Surrogate-model predictions

P63/mmc Ru(0001) on P-6m2 NbN(10-10)
functional: surrogate r²SCAN+rVV10
work of separation per unit area: 2.92 J m⁻²

C2/m As2Te3(100) on R-3m RbHoS2(10-11)
functional: surrogate r²SCAN+rVV10
work of separation per unit area: 0.28 J m⁻²